ML estimates for possibly hypothetical materials (not calculations).

We ran ML-DFT-r2SCAN on La6CrO12 [R-3] (at 300 K) and found that its median phonon mean free path for heat conduction is 28.5 nm.